an ML model of the study of adsorption in HSE06 (starting from r2SCAN's structures) predicts that the (001) surface of Ho3CuGe3 (Imm2) has a HSE06-calculated oxygen adsorption energy ΔE_O of -1.4 eV.
ML-r2SCAN+rVV10 gives a-Zr35Si22H43 (at.%, mass density 2.333 g cm⁻³) (remark: a learned potential made the glass) an E-modulus of 133 GPa.
ML-r2SCAN+rVV10 gives 1L-antimonene in contact with VTe2 a W_ad (unrelaxed) of 0.2 J m-2.
ML-r2SCAN gives the (131) facet of NiLiB4 (Cmmm, orthorhombic) a workfunction of 4.7 eV.
ML-r2SCAN+rVV10 gives a-Ag10Sb4Te86 (at.%) (remark: a learned potential made the glass) a mass density ρ_m of 6.2 g cm⁻³.
ML-r2SCAN+rVV10 on a learned potential's paths predicts that V(Se) migration in Cr8Ge2Te7Se7 (Cmcm, orthorhombic) (ion charge: -2, path: the easiest) has a migration energy of 1.6 eV.
ML-r2SCAN gives the (100) facet of Sn2Ni9Hf (P4/mmm, tetragonal) a workfunction of 4.4 eV.
ML-r2SCAN predicts that PtCoO2 on Si(110), with segregated Te has a specific interfacial energy of -4.0 J m-2.